Estimated by a model fitted to DFT

Fe3C(110) (Pnma) on Mo2N(101) (I41/amd) by surrogate r²SCAN+rVV10 => interfacial work of separation 4.59 J m-2
Li2Te(111) (Fm-3m) on LaBr3(10-10) (P63/m) by surrogate r²SCAN+rVV10 => interfacial work of separation 0.3 J m-2
HfIr3(100) (Pm-3m) on Ba2PdF6(100) (Cmce) by surrogate r²SCAN+rVV10 (remark: this method failed a lab check: work of separation) => interfacial work of separation 1.8 J m-2
Pm-3m PbTiO3(110) on R-3m NaScO2(10-14) by surrogate r²SCAN+rVV10 => interfacial work of separation 1.05 J m-2
Fm-3m Au(100) on Im-3m Fe(111) by surrogate r²SCAN+rVV10 => interfacial work of separation 3.34 J m-2
Y(0001) on MoO2(100) (tugarinovite structure) by surrogate r²SCAN+rVV10 (remark: this method has passed no lab check, and failed one on pairs that react) => interfacial work of separation 3.29 J m-2
CuAu(101)–Ta2Si(101) (CuAl2 structure) interface by surrogate r²SCAN+rVV10 (remark: this method has passed no lab check, and failed one on pairs that react) => interfacial work of separation 3.3 J m-2
TiSi2(001) (Cmcm) on TbN(100) (Fm-3m) by surrogate r²SCAN+rVV10 (remark: this method failed a lab check: work of separation) => interfacial work of separation 1.83 J m-2
V3S(110) (I-42m) on TaP(101) (I41md) by surrogate r²SCAN+rVV10 => interfacial work of separation 3.13 J m-2
Ti5Se4(110) (I4/m) on CoGa(110) (Pm-3m) by surrogate r²SCAN+rVV10 => interfacial work of separation 1.51 J m-2
Ni3Sn4(001) (C2/m) on YNiBi(100) (F-43m) by surrogate r²SCAN+rVV10 (remark: this method failed a lab check: work of separation) => interfacial work of separation 2.03 J m-2
Cu(100) (Fm-3m) on Bi2O2Te(112) (I4/mmm) by surrogate r²SCAN+rVV10 (remark: this method failed a lab check: work of separation) => interfacial work of separation 1.26 J m-2
Ti2O3(01-12) (R-3c) on TaO2(101) (P42/mnm) by surrogate r²SCAN+rVV10 => interfacial work of separation 2.89 J m-2
Fm-3m Co2FeAl(111) on Pnma PdGe(011) by surrogate r²SCAN+rVV10 => interfacial work of separation 3.2 J m-2
W2C(101) (Pbcn) on TiRu(100) (Pm-3m) by surrogate r²SCAN+rVV10 => interfacial work of separation 5.69 J m-2
Ti(0001)–LaInO3(001) (orthorhombic perovskite structure) interface by surrogate r²SCAN+rVV10 (remark: this method failed a lab check: a work of adhesion's change between two substrates) => interfacial work of separation 4.17 J m-2
Bi(01-12) (R-3m) on NbSi2(10-10) (P6222) by surrogate r²SCAN+rVV10 => interfacial work of separation 1.7 J m-2
Cu(111)–SiC(10−10) (4H structure) interface by surrogate r²SCAN+rVV10 (remark: this method failed its lab check) => interfacial work of separation 2.86 J m-2
YPt3(110) (Pm-3m) on InGaN2(100) (Pmc21) [wurtzite (11-20)] by surrogate r²SCAN+rVV10 (remark: this method failed a lab check: work of separation) => interfacial work of separation 2.54 J m-2
Ir(100) (Fm-3m) on BaI2(101) (Pnma) by surrogate r²SCAN+rVV10 (remark: this method failed a lab check: work of separation) => interfacial work of separation 1 J m-2
PdCoO2(01-15) (R-3m) on BaS3(100) (P-421m) by surrogate r²SCAN+rVV10 (remark: this method failed a lab check: work of separation) => interfacial work of separation 1.5 J m-2
HfN(100) (Fm-3m) on ThTe(111) (Pm-3m) by surrogate r²SCAN+rVV10 => interfacial work of separation 1.63 J m-2
TaN(10-10) (P-62m) on PtSb(10-10) (P63/mmc) by surrogate r²SCAN+rVV10 => interfacial work of separation 2.17 J m-2
P6/mmm YbSi2(11-21) on R-3c Ni3C(10-14) by surrogate r²SCAN+rVV10 => interfacial work of separation 4.08 J m-2